According to ML-DFT (r2SCAN), N3Nb3Sb2Zr7 (space group I4/mmm, tetragonal) has an absorption of a small sphere in water (400 to 700 nm) of 15 μm²/μm³.
At the ML-DFT (r2SCAN) level, Cr12Ni6Te (space group Im-3, cubic) shows an absorption of a small sphere in water (400 to 700 nm) of 10 μm²/μm³.
According to ML-DFT (r2SCAN), SbO (space group I4mm) has an absorption of a small sphere in water (400 to 700 nm) of 17 μm²/μm³.
According to ML-DFT (r2SCAN), Al8GaPt11Sc12 (space group Imm2, orthorhombic) has an absorption of a small sphere in water (400 to 700 nm) of 17 μm²/μm³.
At the ML-DFT (r2SCAN) level, La16Ta2NbTe (space group P4/mmm) shows an absorption of a small sphere in water (400 to 700 nm) of 16 μm²/μm³.
According to ML-r²SCAN+rVV10, Bi4SeS2 (space group R-3m) has an absorption of a small sphere in water (400 to 700 nm) of 7.3 μm²/μm³.
At the ML-DFT (r2SCAN) level, CuPt3Ta4 (space group Pmmm, orthorhombic) shows an absorption of a small sphere in water (400 to 700 nm) of 16 μm²/μm³.
According to ML-DFT (r2SCAN), GeS2Sc6Te3 (space group C2/m, monoclinic) has an absorption of a small sphere in water (400 to 700 nm) of 16 μm²/μm³.
According to ML-DFT (r2SCAN), Ge2NbNi2 (space group Cmc21, orthorhombic) has an absorption of a small sphere in water (400 to 700 nm) of 13 μm²/μm³.
According to ML-DFT (r2SCAN), IrRhTi (space group Cmcm, orthorhombic) has an absorption of a small sphere in water (400 to 700 nm) of 7.0 μm²/μm³.
At the ML-DFT (r2SCAN) level, As4Ca2Sb3YZr25 (space group Cmm2, orthorhombic) shows an absorption of a small sphere in water (400 to 700 nm) of 15 μm²/μm³.
According to ML-r²SCAN+rVV10, Y3NTe2 (space group Immm) has an absorption of a small sphere in water (400 to 700 nm) of 12 μm²/μm³.
According to ML-DFT (r2SCAN), GaY2Zr3 (space group P63/mmc, hexagonal) has an absorption of a small sphere in water (400 to 700 nm) of 15 μm²/μm³.
According to ML-DFT (r2SCAN), AgNTi3 (space group P21, monoclinic) has an absorption of a small sphere in water (400 to 700 nm) of 16 μm²/μm³.
According to ML-DFT (r2SCAN), AsMg (space group P63/mmc, hexagonal) has an absorption of a small sphere in water (400 to 700 nm) of 19 μm²/μm³.
At the ML-DFT (r2SCAN) level, Mn4Ta3V (space group Pmn21, orthorhombic) shows an absorption of a small sphere in water (400 to 700 nm) of 9 μm²/μm³.
According to ML-DFT (r2SCAN), SrPt5Au7 (space group Imm2) has an absorption of a small sphere in water (400 to 700 nm) of 19 μm²/μm³.
At the ML-r²SCAN+rVV10 level, Ag2Bi4Sr3 (space group C2/m, monoclinic) shows an absorption of a small sphere in water (400 to 700 nm) of 13 μm²/μm³.
At the ML-DFT (r2SCAN) level, CLa2MnZn (space group P4/mmm, tetragonal) shows an absorption of a small sphere in water (400 to 700 nm) of 22 μm²/μm³.
According to ML-DFT (r2SCAN), Hf2Mn4Si3 (space group Pmn21, orthorhombic) has an absorption of a small sphere in water (400 to 700 nm) of 14 μm²/μm³.
At the ML-DFT (r2SCAN) level, Al8Ca3Sc (space group P3m1, trigonal) shows an absorption of a small sphere in water (400 to 700 nm) of 14 μm²/μm³.
According to ML-DFT (r2SCAN), AgAuF2Fr5 (space group Cmmm, orthorhombic) has an absorption of a small sphere in water (400 to 700 nm) of 11 μm²/μm³.
According to ML-DFT (r2SCAN), TiPt12 (space group I4/mmm) has an absorption of a small sphere in water (400 to 700 nm) of 10 μm²/μm³.
At the ML-DFT (r2SCAN) level, YMg2SnGeAu2 (space group R-3m) shows an absorption of a small sphere in water (400 to 700 nm) of 13 μm²/μm³.